Estimated by a model fitted to DFT

surrogate HSE06 run on θ-Al₂O₃ in C2/m, #12, gallium substituting for aluminum paired with interstitial carbon finished: E_b for Ga_Al[0] + Cᵢ[+2] -> (Ga_Al-Cᵢ)[+2] (positive = bound) = 0.08 eV
ML-HSE06 run on 4H-CSi, oxygen substituting for carbon paired with antimony substituting for carbon (remark: shallow levels aren't counted) finished: (+1/+3) defect level above the top of the valence band = 1.28 eV
surrogate HSE06 run on α-quartz O₂Si, boron substituting for silicon paired with interstitial oxygen finished: E_b for neutral pair from neutral constituents (positive = bound) = 1.99 eV
ML-predicted HSE06 run on Si, palladium substitutional paired with a titanium substitutional finished: E_b for Pd_Si[-1] + Ti_Si[0] -> (Pd_Si-Ti_Si)[-1] (positive = bound) = 0.5 eV
ML-estimated HSE06 run on AlAs, arsenic monovacancy paired with interstitial nickel (remark: shallow levels aren't counted) finished: (-1/0) defect level above the top of the valence band = 1.35 eV
ML-predicted HSE06 run on baddeleyite-type HfO₂, interstitial potassium paired with interstitial lithium (remark: shallow levels aren't counted) finished: (0/+2) defect level above the top of the valence band = 5.07 eV
ML-HSE06 run on wurtzite AlN in P63mc, Re on Al's site next to a vacancy of Al (remark: shallow levels aren't counted) finished: (-1/0) defect level above the top of the valence band = 2.22 eV
ML-estimated HSE06 run on beta-Ga2O3 in C2/m, Nb on Ga's site next to Se on O's site (remark: shallow levels aren't counted) finished: (0/+1) defect level above the top of the valence band = 3.44 eV
ML-estimated HSE06 run on beta-N₄Si₃, sodium substituting for silicon paired with interstitial sodium (remark: shallow levels aren't counted) finished: (-1/0) defect level above the top of the valence band = 1.49 eV
ML-predicted HSE06 run on monoclinic ZrO2 in P21/c, In on Zr's site next to Mg on Zr's site finished: E_b for In_Zr[-1] + Mg_Zr[-2] -> (In_Zr-Mg_Zr)[-3] (positive = bound) = -0.26 eV
ML-estimated HSE06 run on Ge, gallium substitutional paired with interstitial oxygen finished: E_b for Ga_Ge[-1] + Oᵢ[0] -> (Ga_Ge-Oᵢ)[-1] (positive = bound) = 0.12 eV
estimated HSE06 run on GaN, nitrogen monovacancy paired with interstitial nickel (remark: shallow levels aren't counted) finished: (0/+1) defect level above the top of the valence band = 2.52 eV
ML-predicted HSE06 run on 2H-MoS₂, selenium substituting for sulfur paired with interstitial sodium finished: E_b for Se_S[0] + Naᵢ[+1] -> (Se_S-Naᵢ)[+1] (positive = bound) = -0.06 eV
ML-predicted HSE06 run on InP, gallium substituting for indium paired with interstitial manganese (remark: shallow levels aren't counted) finished: (+1/+2) defect level above the top of the valence band = 0.5 eV
ML-HSE06 run on rutile GeO₂ in P4₂/mnm, #136, indium substituting for germanium paired with antimony substituting for germanium (remark: shallow levels aren't counted) finished: (0/+1) defect level above the top of the valence band = 0.04 eV
ML-estimated HSE06 run on wurtzite BeO in P63mc, N on O's site next to interstitial O (remark: shallow levels aren't counted) finished: (+1/+2) defect level above the top of the valence band = 0.76 eV
ML-estimated HSE06 run on 2H-S₂W in P6₃/mmc, #194, rhenium substituting for tungsten paired with silicon substituting for tungsten (remark: shallow levels aren't counted) finished: (-1/0) defect level above the top of the valence band = 0.23 eV
estimated HSE06 run on ordered Hf₀.₅Zr₀.₅O₂ in Pc, #7, antimony substituting for zirconium paired with interstitial copper, an ordered alloy finished: E_b for Fermi level at the host's own trapped hole's level (positive = bound) = -0.45 eV
surrogate HSE06 run on ZnTe in F-43m, Al on Zn's site next to Hf on Zn's site finished: E_b for Fermi energy at the valence band edge (positive = bound) = -0.52 eV
ML-predicted HSE06 run on cubic diamond (C), tin substitutional paired with interstitial oxygen (remark: shallow levels aren't counted) finished: (-2/0) defect level below the bottom of the conduction band = 1.5 eV
ML-estimated HSE06 run on zinc-blende GaAs in F-43m, Br on As's site next to Ga on As's site finished: E_b for neutral pair from neutral constituents (positive = bound) = 2.12 eV